Compound  Symmetry  System  Functional  Remark  Result
Rb2AgCl3I8  C2/c  -  ML-r2SCAN+rVV10  -  hole effective mass mp* 1.81 m₀
amorphous Ge13Te87 (at.%)  -  -  ML-HSE  a learned potential made the glass  estimated band gap excluding tail states 1.19 eV
CrGeTe4  Imma  -  ML-r2SCAN+rVV10  -  bulk modulus B0 39.1 GPa
Ag (110) (Fm-3m)/Cu2ZnGeS4 (001) (I-42m) junction  -  -  ML-r2SCAN+rVV10  this method failed a lab check  W_sep 1.06 J m⁻²
Y-Ti-In-Ga compound YTi2InGa  Cm  -  ML-r²SCAN  -  Drude plasma frequency 1.63 eV
amorphous Dy0.6Si0.4O1.24N0.31 on 4H-SiC  -  -  ML-r2SCAN with hybrid band edges  a learned potential made the glass; this method failed a lab check; 4f levels left out  CBO (Dy0.6Si0.4O1.24N0.31 relative to 4H-SiC) 1.06 eV
aluminium antimonide (AlSb)  P4_2/mnm  (100)-oriented surface  ML-r2SCAN+rVV10  -  E_surf 0.56 J m⁻²
amorphous La39Si31Al30 oxide  -  -  ML-r²SCAN  a learned potential made the glass  formation energy per atom -3.34 eV per atom
lanthanum nickel germanide (La12Ni6Ge)  Im-3  -  ML-r²SCAN  -  formation energy per atom -0.28 eV per atom
molybdenum (Mo)  Im-3m  dilute Al solute  ML-r²SCAN  -  solution energy relative to the elemental solute -0.65 eV
K6O(SO4)2  Fm-3m  -  ML-r²SCAN  -  electron effective mass m* 0.61 m₀
C13H19AsO4Mo  P2_1  -  ML-r2SCAN+rVV10  -  hole effective mass mp* 14.7 m₀
Th-Pd-Sn compound ThPdSn  F-43m  -  ML-HSE06+D3  without LO-TO splitting  highest Γ-point phonon frequency 145 cm^-1
La-Ga-Ni compound La6Ga7Ni6  I-43m  (211)-oriented surface  ML-r²SCAN  -  r2SCAN Ead(NH3) -1.00 eV
Co3Sb on amorphous Al2O3  -  -  ML-r²SCAN  a learned potential made the glass; this method failed a lab check  effective work function (EWF) 4.54 eV
Zn2In6HgTe4S8  I-42m  -  ML-r²SCAN  -  estimated bandgap 1.19 eV
β-(Al0.25Ga0.75)2O3/β-(Al0.75In0.25)2O3 on a (−201) β-Al0.75In0.5Ga0.75O3 substrate  -  -  an ML model of a dielectric-dependent hybrid with spin–orbit coupling  this method failed a lab check  Ec(β-Al1.5In0.5O3) - Ec(β-Al0.5Ga1.5O3) 0.74 eV
Ge5TeS4  R3m  (11-20) surface  ML-r2SCAN+rVV10  -  ionization energy 4.90 eV
zinc gallium oxide (ZnGa4O7)  C2/c  temperature: 300 K  ML-r²SCAN  -  isotopically pure lattice thermal conductivity 4.2 W/m-K
KTa0.5Sb0.5O3/BiAl0.25Sc0.75O3 on a (001) SrTiO3 substrate  -  -  an ML model of a dielectric-dependent hybrid with spin–orbit coupling  this method failed a lab check  Ec(BiAl0.25Sc0.75O3) - Ec(KTa0.5Sb0.5O3) -0.61 eV
cadmium dihydroxide (Cd(OH)2)  P-3m1  -  ML-r2SCAN+rVV10  -  elastic shear modulus 23.4 GPa
Cs20Ge2Pb3I30  P1  -  ML-r2SCAN and r2SCAN+rVV10  -  clamped-ion dielectric permittivity ε(∞) 3.34
distrontium stannate (Sr2SnO4)  I4/mmm  P-for-O substitution  ML-HSE  further charges may be stable  (0/1-) CTL above the VBM 2.63 eV
cadmium zinc beryllium selenide (CdZn4Be3Se8)  Cmm2  -  ML-r²SCAN  -  r2SCAN electronic dielectric constant 6.10
barium tin germanide (BaSnGe)  Pnma  -  ML-r²SCAN  -  elastic shear modulus 14.6 GPa
sodium aluminum germanide (Na3Al14Ge2)  I4/mmm  neutral vacant Na site, Na-rich growth conditions  ML-r²SCAN  -  energy of formation 0.92 eV
RbCo(SO4)2  P-1  temperature: 300 K  ML-r2SCAN+U  -  isotopically pure lattice thermal conductivity 1.47 W/m-K
SrSnO3  Pnma  F on O's site  ML-r2SCAN with HSE06 band edges  further charges may be stable  (1+/0) CTL above the VBM 3.53 eV
Au (110)/1L α-In2Se3 (octahedral In down) junction  -  -  ML-r2SCAN+rVV10 with HSE06 band edges  this method failed a lab check  Schottky barrier Φn -0.49 eV
amorphous Si0.78Sc0.22O1.005N0.59  -  -  ML-r²SCAN  a learned potential made the glass  formation energy per atom -2.30 eV per atom
amorphous Te28S72 (at.%)  -  -  ML-r²SCAN  a learned potential made the glass  εs 12.0
cadmium bismuth telluride (CdBi2Te4)  R-3m  -  ML-r2SCAN+rVV10  -  estimated bandgap 0.64 eV